Neural-network predictions for possibly hypothetical materials.

## Bi12Se19 (space group R-3m)
ML-r2SCAN+rVV10 results
ρλ product along the least favorable axis: 468 ×10⁻¹⁶ Ω m²

## Cu4Er3Ge4 (space group Immm)
ML-r2SCAN meta-GGA results
ρλ product along the least favorable axis: 47.2 ×10⁻¹⁶ Ω m²

## In5Sr2Tm3 (space group Ibam)
ML-r2SCAN meta-GGA results
ρλ product along the least favorable axis: 56 ×10⁻¹⁶ Ω m²

## CoRu2Ta (space group P4/mmm)
ML-r2SCAN meta-GGA results
ρλ product along the least favorable axis: 9.2 ×10⁻¹⁶ Ω m²

## CoGa2Ti2 (space group P4/mbm)
ML-r2SCAN meta-GGA results
ρλ product along the least favorable axis: 29.7 ×10⁻¹⁶ Ω m²

## Al3MoNiW2 (space group Cmcm)
ML-r2SCAN meta-GGA results
ρλ product along the least favorable axis: 23.7 ×10⁻¹⁶ Ω m²

## Fe3Ga2Mo3Ni6Pd3 (space group Pmmm)
ML-r2SCAN meta-GGA results
ρλ product along the least favorable axis: 38.3 ×10⁻¹⁶ Ω m²

## Bi16Mg2Ni21Sc12Zr9 (space group C2/m)
ML-r2SCAN meta-GGA results
ρλ product along the least favorable axis: 107 ×10⁻¹⁶ Ω m²

## Fe2IrTa (space group I-4m2)
ML-r2SCAN meta-GGA results
ρλ product along the least favorable axis: 12.5 ×10⁻¹⁶ Ω m²

## CuNiCoO4 (space group C2/m)
ML-r2SCAN+U results
ρλ product along the least favorable axis: 84 ×10⁻¹⁶ Ω m²

## Ba3Cu2Pd2 (space group C2/m)
ML-r2SCAN meta-GGA results
ρλ product along the least favorable axis: 41.5 ×10⁻¹⁶ Ω m²

## CsTe2Zr3 (space group P21212)
ML-r2SCAN meta-GGA results
ρλ product along the least favorable axis: 241 ×10⁻¹⁶ Ω m²

## Fe5NbTa6 (space group Cmmm)
ML-r2SCAN meta-GGA results
ρλ product along the least favorable axis: 15.8 ×10⁻¹⁶ Ω m²

## Zr8TiGaPt2 (space group I422)
ML-r2SCAN meta-GGA results
ρλ product along the least favorable axis: 27.1 ×10⁻¹⁶ Ω m²

## ordered BaIn0.5Ga3.5 (space group P-4m2)
ML-r2SCAN meta-GGA results
ρλ product along the least favorable axis: 60 ×10⁻¹⁶ Ω m²

## Ba2NiSb2 (space group C2/m)
ML-r2SCAN+rVV10 results
ρλ product along the least favorable axis: 168 ×10⁻¹⁶ Ω m²

## Al2RhSc4Sn2 (space group P-62m)
ML-r2SCAN meta-GGA results
ρλ product along the least favorable axis: 35.7 ×10⁻¹⁶ Ω m²

## Al4Cu3Ir2Ni3 (space group Pm)
ML-r2SCAN meta-GGA results
ρλ product along the least favorable axis: 20.2 ×10⁻¹⁶ Ω m²

## La42Mn7P14SbZr2 (space group Pmmm)
ML-r2SCAN meta-GGA results
ρλ product along the least favorable axis: 74 ×10⁻¹⁶ Ω m²

## AuS4Zn (space group P2/c)
ML-r2SCAN+rVV10 results
ρλ product along the least favorable axis: 158 ×10⁻¹⁶ Ω m²

## Ir5Ga (space group Cmmm)
ML-r2SCAN meta-GGA results
ρλ product along the least favorable axis: 15.4 ×10⁻¹⁶ Ω m²

## LuZrCoSbAs2 (space group P-1)
ML-r2SCAN+rVV10 results
ρλ product along the least favorable axis: 73 ×10⁻¹⁶ Ω m²

## Ag8CrRuSn10 (space group P4/mmm)
ML-r2SCAN meta-GGA results
ρλ product along the least favorable axis: 29.0 ×10⁻¹⁶ Ω m²

## AmLa4N5 (space group I4)
ML-r2SCAN meta-GGA results
ρλ product along the least favorable axis: 145 ×10⁻¹⁶ Ω m²